1. orthorhombic NiSi(111)/tetragonal La2O2Te(101): ML-r2SCAN+rVV10 with HSE06 band edges (remark: this method failed a lab check) n-SBH 1.59 eV
2. Cd(0001) on LaOCl(001) (matlockite structure): ML-r2SCAN+rVV10 with HSE06 band edges n-SBH 1.41 eV
3. TbCoC (space group P42/mmc), (001) facet: ML-r²SCAN workfunction 2.82 eV
4. Ta5Nb4Mo (space group P4/mmm): ML-r²SCAN plasma frequency ωp 7.54 eV
5. AlSi2P3 (space group Pnma): ML-r²SCAN predicted bandgap energy 0.93 eV
6. cubic LaPd3(110)/orthorhombic NdScO3(100): ML-r2SCAN+rVV10 with HSE06 band edges (remark: this method failed a lab check; 4f levels left out) n-SBH 2.52 eV
7. Ca2Nb2CuPdPt2 (space group R-3): ML-r²SCAN plasma frequency ωp 2.49 eV
8. Sn3CoTc2O9 (space group C2/m): ML-r2SCAN+U formation energy -1.54 eV/atom
9. K5Ba10La2Bi3O25 (space group P1): ML-HSE electronic part of the relative permittivity (εel) 3.48
10. V4GaC2P (space group P-6m2): ML-r²SCAN modulus of rigidity (G) 141 GPa
11. P63/m Nb3Se4(10-10) on P63/m Ti3Se4(10-10): ML-r2SCAN+rVV10 (remark: this method failed a lab check) work of separation 1.45 J/m²
12. amorphous Ge32Zn33Zr19Nb16 oxide: ML-r2SCAN with HSE06's shift (remark: a learned potential made the glass; this method failed a lab check) predicted optical gap E_opt from Tauc extrapolation 4.45 eV